Surrogate-model predictions for real and hypothetical materials (not calculations)

According to ML-r²SCAN+rVV10 shifted to the HSE06 gap, ordered Ba0.5Ca0.5Te in Pmmn, #59 has an onset of direct absorption at 10 per μm of 3.11 eV.
According to ML-r²SCAN+rVV10 shifted to the HSE06 gap, La2IO3 in C2/m has an onset of direct absorption at 10 per μm of 3.37 eV.
At the ML-r²SCAN+rVV10 shifted to the HSE06 gap level, K4YCe3S8 in R-3m shows an onset of direct absorption at 10 per μm of 5.12 eV.
At the ML-r²SCAN+rVV10 shifted to the HSE06 gap level, ordered Ba0.5Sr0.5TcIO4 in Pc, #7 shows an onset of direct absorption at 10 per μm of 2.51 eV.
According to ML-r²SCAN+rVV10 shifted to the HSE06 gap, Cs3P2Br9 in P-3m1, #164 has an onset of direct absorption at 10 per μm of 2.62 eV.
According to ML-r²SCAN shifted to the HSE06 gap, Rb2KTlF6 in Fm-3m, #225 has an onset of direct absorption at 10 per μm of 6.87 eV.
According to ML-r²SCAN shifted to the HSE06 gap, Ba6ThTe8 in Fm-3m, #225 has an onset of direct absorption at 10 per μm of 2.89 eV.
According to ML-r²SCAN+rVV10 shifted to the HSE06 gap, Cu(NH3)2SiO3 in P21/c has an onset of direct absorption at 10 per μm of 4.95 eV.
At the ML-r²SCAN+rVV10 shifted to the HSE06 gap level, Fr6Ba2NaGe4IBr22 in P-1, #2 shows an onset of direct absorption at 10 per μm of 2.96 eV.
According to ML-r²SCAN+rVV10 shifted to the HSE06 gap, Tl2AgScCl6 in C2, #5 has an onset of direct absorption at 10 per μm of 4.91 eV.
According to ML-r²SCAN shifted to the HSE06 gap, Al4P2O9 in Pbam, #55 has an onset of direct absorption at 10 per μm of 6.86 eV.
At the ML-r²SCAN+rVV10 shifted to the HSE06 gap level, ordered Ba0.5Sr0.5Te0.5Se0.5 in Pca2_1, #29 shows an onset of direct absorption at 10 per μm of 3.27 eV.
At the ML-r²SCAN+rVV10 shifted to the HSE06 gap level, GaVO3(OH)2 in P-1, #2 shows an onset of direct absorption at 10 per μm of 5.15 eV.
At the ML-r²SCAN shifted to the HSE06 gap level, Ag5Sn3As5Pb2O25 in C2/c, #15 shows an onset of direct absorption at 10 per μm of 4.70 eV.
At the ML-r²SCAN shifted to the HSE06 gap level, FrZnAlF6 in Imma, #74 shows an onset of direct absorption at 10 per μm of 9.49 eV.
According to ML-r²SCAN shifted to the HSE06 gap, BaCdO2 in R-3m, #166 has an onset of direct absorption at 10 per μm of 4.12 eV.
At the ML-r²SCAN+rVV10 shifted to the HSE06 gap level, C2H2Cs2N10 in P2_12_12_1, #19 shows an onset of direct absorption at 10 per μm of 5.68 eV.
At the ML-r²SCAN+rVV10 shifted to the HSE06 gap level, C3H3O3N2Br in P2_1/m, #11 shows an onset of direct absorption at 10 per μm of 4.53 eV.
At the ML-r²SCAN shifted to the HSE06 gap level, Cs2AgBiF6 in Fm-3m shows an onset of direct absorption at 10 per μm of 5.26 eV.
According to ML-r²SCAN+rVV10 shifted to the HSE06 gap, SrPu2F12 in Pmma, #51 has an onset of direct absorption at 10 per μm of 4.76 eV.
At the ML-r²SCAN+U shifted to the HSE06 gap level, Li2CrSn(PO4)2(OH)2 in P-1, #2 shows an onset of direct absorption at 10 per μm of 6.57 eV.
According to ML-r²SCAN+rVV10 shifted to the HSE06 gap, K2HgHCl5 in Cmc2_1, #36 has an onset of direct absorption at 10 per μm of 4.72 eV.
According to ML-r²SCAN+U shifted to the HSE06 gap, AgTi2O4 in C2/c, #15 has an onset of direct absorption at 10 per μm of 1.65 eV.
At the ML-r²SCAN shifted to the HSE06 gap level, Er2(TeO3)3 in P2_1/c, #14 shows an onset of direct absorption at 10 per μm of 5.05 eV.